Estimated by a model fitted to DFT

formula & functional & remark & work of separation W_sep [J m-2] \\
\hline
MoS2(0001) [P63/mmc] with a ZrGe2(010) [Cmcm] overlayer & estimated r2SCAN+rVV10 & this method failed a lab check: work of separation & 1.02 \\